Neural-network predictions for materials that may not exist (not first-principles results)

[ML-hybrid DFT (HSE06)] AgHgO (space group P2₁/c): predicted band gap = 1.4 eV
[ML-HSEsol] BBaBiS₄ (space group P1̄): predicted band gap = 2.7 eV
[ML-hybrid DFT (HSE06)] NaAgSc2Se4 (space group R-3m): predicted band gap = 1.9 eV
[ML-hybrid DFT (HSE06)] AsCdGePTe (space group I4₁md): predicted band gap = 0.3 eV
[ML-DD-r²SCANH with spin-orbit coupling] O₃ScTm (space group P4/nmm) (remark: 4f levels left out): predicted band gap = 5.5 eV
[ML-PBE0] AlO₂₈Si₇TiY₇ (space group P1): predicted band gap = 6.0 eV
[ML-hybrid DFT (HSE06)] HfN₃Y₂ (space group Immm): predicted band gap = 0.0 eV
[ML-HSEsol] Cs7CaPd4I24 (space group Fmm2): predicted band gap = 0.0 eV
[ML-hybrid DFT (HSE06)] IOPbTl (space group Pm): predicted band gap = 2.5 eV
[ML-hybrid DFT (HSE06)] Mn₅O₄S₄Sc₂ (space group I4/mmm): predicted band gap = 2.4 eV
[ML-hybrid DFT (HSE06)] Sr2Bi2O5 (space group P21/c): predicted band gap = 3.0 eV
[ML-hybrid DFT (HSE06)] Ti9H20Br5N (space group F-43m): predicted band gap = 1.2 eV
[ML-hybrid DFT (HSE06)] ScAl2Ag3F15 (space group P-1): predicted band gap = 2.5 eV
[ML-GW (G0W0 from HSE06)] Li14U2Sn3Te2Se13 (space group P-3m1): predicted band gap = 1.6 eV
[ML-hybrid DFT (HSE06)] Al₄In₄N₁₄Sn₃Zn₃ (space group P2₁): predicted band gap = 2.1 eV
[ML-hybrid DFT (HSE06)] Se₆WY₂ (space group C2/c): predicted band gap = 0.9 eV
[ML-DD-r²SCANH with spin-orbit coupling] Al₂MgN₄Sn (space group I4̄): predicted band gap = 4.1 eV
[ML-G0W0 with spin-orbit coupling] MnO₃S₃SrTe₂ (space group Pccn): predicted band gap = 2.6 eV
[ML-DD-r²SCANH with spin-orbit coupling] Ba8Ca2V6O25 (space group P3): predicted band gap = 5.4 eV
[ML-hybrid DFT (HSE06)] F₃O₃Ta₂ (space group I2₁3): predicted band gap = 0.1 eV
[ML-hybrid DFT (HSE06)] Mg₃O₁₅V₄YZn₃ (space group Cmc2₁): predicted band gap = 2.3 eV
[ML-hybrid DFT (HSE06)] GeO₆Ti₂ (space group I4/m): predicted band gap = 4.1 eV
[ML-hybrid DFT (HSE06)] O₈P₂TaV (space group P2₁/m): predicted band gap = 1.7 eV
[ML-hybrid DFT (HSE06)] La₂NbO₆Rb (space group P2₁/c): predicted band gap = 5.0 eV